Estimated by a model fitted to DFT

Formula & Symmetry & Case & Method & Remark & Result \\
\hline
α-quartz SiO2 & - & Sc at a site normally held by Si with one I atom in place of a host O atom as its nearest neighbour & ML-predicted HSE06 & shallow levels aren't counted & depth of the +3/+2 level below the CBM 7.13 eV \\
zinc-blende ZnSe & - & interstitial C beside Ga replacing a Se atom & ML-predicted HSE06 & shallow levels aren't counted & +2/+1 thermodynamic level below the CBM 2.35 eV \\
wurtzite GaN & - & F interstitial immediately neighbouring a single Ba atom replacing Ga & ML-HSE06 & shallow levels aren't counted & transition level below conduction band (-1/-2) 1.45 eV \\
4H-SiC & - & substitutional Sc on the Si site directly beside the I_Si substitutional defect & estimated HSE06 & shallow levels aren't counted & E_C − ε(+2/+1) 1.68 eV \\
wurtzite AlN & P63mc & C on N's site next to interstitial Co & estimated HSE06 & shallow levels aren't counted & energy of the +1/0 transition below the conduction band bottom 3.24 eV \\
hexagonal La2O3 & - & complex of germanium on the lanthanum site and a Fe_i interstitial & estimated HSE06 & shallow levels aren't counted & distance of the -1/-3 level below the conduction band 0.9 eV \\
cubic BN & - & Ga on B's site next to a vacancy of N & ML-estimated HSE06 & shallow levels aren't counted & +3/+2 thermodynamic level below the CBM 5.76 eV \\
ZrSiO4 & I41/amd & complex of C at a site normally held by O and one O atom in an interstitial position at nearest-neighbour separation & ML-predicted HSE06 & shallow levels aren't counted & ε(-2/-4) measured down from the conduction band edge 1.57 eV \\